Rough figures, taken from calculations and perturbed at random

Crystal	Symmetry	System	Functional	Remark	Result
cubic InP (indium(III) phosphide)	F$\bar{4}$3m, no. 216	$\mathrm{S_{i}}$ diffusion, zinc-blende, neutral	approximate r2SCAN meta-GGA	-	ΔE$_{m}$ for 3D migration 0.59 eV
rhombohedral YOF (yttrium oxyfluoride)	R$\bar{3}$m, no. 166	$\mathrm{Ca_{i}}$ diffusion, rhombohedral, +2 charge state	approximate r2SCAN meta-GGA	In r2SCAN the search met a form with two or more host atoms on other elements' sites, 2.2 eV under the path's top	ΔE$_{m}$ for 3D migration 3.57 eV
Y3Al5O12	Ia-3d	Ti migration by the interstitial mechanism, garnet, charge +4	approximate r2SCAN meta-GGA	In r2SCAN a form with the displaced host atom further from the guest, or the host further rearranged, lies up to 0.2 eV below the lowest compact form	ΔE$_{m}$ for 3D migration 1.08 eV
cubic ZnS (zinc(II) sulfide)	F$\bar{4}$3m, no. 216	$\mathrm{Mo_{i}}$ diffusion, zinc-blende, neutral	approximate r2SCAN meta-GGA	At the highest saddle the closed shell isn't the lowest electronic state; If the spin changes on the way, to 4 unpaired electrons, the barrier in r2SCAN could be as low as 0.73 eV; If the spin changes on the way, to 4 unpaired electrons, the barrier in HSE06 could be as low as 0.77 eV; If the spin changes on the way, to 2 unpaired electrons, the barrier in r2SCAN in the smaller cell could be as low as 1.20 eV	ΔE$_{m}$ for 3D migration 1.64 eV
cubic Sc$_{2}$O$_{3}$ (scandium(III) oxide)	Ia$\bar{3}$, no. 206	$\mathrm{In_{i}}$ diffusion, bixbyite, +3 charge state	approximate r2SCAN meta-GGA	-	ΔE$_{m}$ for 3D migration 1.47 eV
hexagonal SiC (silicon carbide)	P6$_{3}$mc, no. 186	$\mathrm{Ta_{i}}$ diffusion, 4H, neutral, unpaired electrons: 1	approximate HSE06 hybrid DFT	-	migration energy for two-dimensional diffusion in the (0 0 1) plane 2.41 eV
trigonal La$_{2}$O$_{3}$ (lanthanum(III) oxide)	P$\bar{3}$m1, no. 164	$\mathrm{Zr_{i}}$ diffusion, hexagonal, +4 charge state	approximate r2SCAN meta-GGA	-	migration energy for two-dimensional diffusion in the (0 0 1) plane 1.38 eV
Al2O3	C2/m	Cr migration by the interstitial mechanism, θ-phase, charge +3, unpaired electrons: 3	approximate r2SCAN meta-GGA	r2SCAN's barrier changed by +0.47 eV from the smaller supercell to the larger, so it may not be converged in the cell's size; In r2SCAN a form with the displaced host atom further from the guest, or the host further rearranged, lies up to 0.2 eV below the lowest compact form	migration energy along [0 1 0] 1.54 eV